Estimates, from a fitted model

# ML-estimated band gap [eV]; ML-estimated shear modulus [GPa]; ML-estimated melting point [kelvins]
KGdSe2, 3.10 23 1700
Sn1.01Br0.0005In0.0095Ga0.01Te, 0.25 21 980
KH3S2O6, 6.60 9 470
InCuGeS4, 2.22 23 1200
SrPr2Zr3O10 (C222), 4.88 80 2400
CaLaAlS4, 3.49 28 1600
Cs2MgSnTe4 (I-42m), 1.38 8 1000
Ti0.98Sn0.02S2, 0.74 28 1400
Nd1.48Sr0.52NiO4, 2.57 71 2100
BaZrS0.84Se2.16, 1.38 30 1700
Sr3GaS4Br, 3.64 24 1600
BaTb2Se4, 2.14 28 1800
MnCd2P2, 1.04 30 1200
Al1.8Ga0.2Ag2SeS3, 3.02 20 1200
Er3Sb4Ni3, 0.23 51 1700
Rb2LaCl5, 6.74 10 950
Ca1.4Sr0.6Ge (Pnma), 1.11 24 1500
ordered InSe0.75S0.25, 1.44 16 1100
Y0.05Sm0.95N, 1.37 100 2600
ZnTe0.1P0.04O0.9, 2.40 40 1800
Nd2HfSSe4, 1.06 37 1800
Ba4Rb6Fe12O13, 1.18 31 1400
Na9CoSn3As6, 0.70 15 900
V4SnS8, 0.24 40 1500